## monolayer ZrS2 on IrO2(110)
ML-r2SCAN+rVV10 results
work of separation without relaxation: 0.37 J/m^2

## 1L MoSSe (S side down) in contact with PdBi2
ML-r2SCAN+rVV10 results
work of separation without relaxation: 0.40 J/m^2

## monolayer PdS2 on NbS2
ML-r2SCAN+rVV10 results
work of separation without relaxation: 0.31 J/m^2

## 1L WSSe (S side down) in contact with IrTe2
ML-r2SCAN+rVV10 results
work of separation without relaxation: 0.31 J/m^2

## 1L WSe2 in contact with Sb(0001)
ML-r2SCAN+rVV10 results
work of separation without relaxation: 0.26 J/m^2

## 1L phosphorene in contact with Rh(111)
ML-r2SCAN+rVV10 results
work of separation without relaxation: 3.84 J/m^2

## 1L Sb2Te3 in contact with NbC(100)
ML-r2SCAN+rVV10 results
work of separation without relaxation: 0.68 J/m^2

## 1L ZrS2 in contact with RuAl(110)
ML-r2SCAN+rVV10 results
work of separation without relaxation: 1.99 J/m^2

## 1L SnSe2 in contact with Ir(111)
ML-r2SCAN+rVV10 results
work of separation without relaxation: 2.80 J/m^2

## 1L PtS2 in contact with CuZn(110)
ML-r2SCAN+rVV10 results
work of separation without relaxation: 0.99 J/m^2

## 1L WS2 in contact with Y(0001)
ML-r2SCAN+rVV10 results
work of separation without relaxation: 1.77 J/m^2

## 1L SnSe in contact with graphite
ML-r2SCAN+rVV10 results
work of separation without relaxation: 0.35 J/m^2

## 1L GaTe in contact with Ru(11-20)
ML-r2SCAN+rVV10 results
work of separation without relaxation: 2.28 J/m^2

## 1L MoSi2N4 in contact with Ir(100)
ML-r2SCAN+rVV10 results
work of separation without relaxation: 0.54 J/m^2

## monolayer GaTe on TiSe2
ML-r2SCAN+rVV10 results
work of separation without relaxation: 0.25 J/m^2

## 1L SnO in contact with ZrSiTe
ML-r2SCAN+rVV10 results
work of separation without relaxation: 0.39 J/m^2